Estimated by a model fitted to DFT

| crystal | symmetry | case | theory | remark | result |
|---|---|---|---|---|---|
| SiC | P63mc | Bi_C–V_C pair, q = -2, 4H | estimated r2SCAN | - | migration barrier 4.18 eV |
| monoclinic HfO2 | - | lutetium on the hafnium site next to an extra, interstitial cobalt atom | surrogate HSE06 | shallow levels aren't counted | -1/-2 level, VBM-referenced 5.31 eV |